{"compound": "Ca2CrNbO6", "space_group": "No. 14", "system": "absolute temperature 300 K", "method": "ML-r2SCAN+U", "lattice thermal conductivity [W/(m K)]": 7.5}